Crystal	Symmetry	Theory	Reflectance (λ = 450 nm) [%]
SrMn4Sb12	Im-3	ML-r2SCAN meta-GGA	58.4
tetragonal WMg6Sn	P4/mmm	ML-r2SCAN meta-GGA	58.5
trigonal CaAl2InSe2	P31m	ML-r2SCAN meta-GGA	36.2
hexagonal Sr4Rh7Sb6	P-6m2	ML-r2SCAN meta-GGA	44.6
monoclinic BaCaMg10Al12	Pm	ML-r2SCAN meta-GGA	77.4
monoclinic WLiSe	C2/m	ML-r²SCAN+rVV10	36.5
tetragonal Mn2P3S	P4mm	ML-r2SCAN meta-GGA	46.2
monoclinic CeSnOSe2	C2/m	ML-r2SCAN meta-GGA	32.3
tetragonal Sr2PdAu3Sb4	P-4m2	ML-r²SCAN+rVV10	46.6
monoclinic Li4Th4Fe3Pd23	C2/m	ML-r2SCAN meta-GGA	53.4
triclinic Sc2Ga8FeNi2Au3	P1	ML-r2SCAN meta-GGA	55.8
tetragonal Hf4Zn6Co3N3	P4mm	ML-r2SCAN meta-GGA	48.7